Learned estimates of DFT results for real and hypothetical materials (not first-principles results)

| Crystal | Symmetry | Method | Interband contribution to ε_2 at 1 eV |
|---|---|---|---|
| Sn6O3NF2 | C2/m | ML-r²SCAN | 6.4 |
| Ir9Ga9Zn14CaSr14 | C2/m | ML-r²SCAN | 28.3 |